Compound & Functional & Remark & Hole barrier from the first layer into the second [eV] \\
\hline
Ba0.5Sr0.5TiO3/NaTaO3 on PrScO3(001) & an ML model of a dielectric-dependent hybrid + spin-orbit coupling & this method failed a lab check & 0.42 \\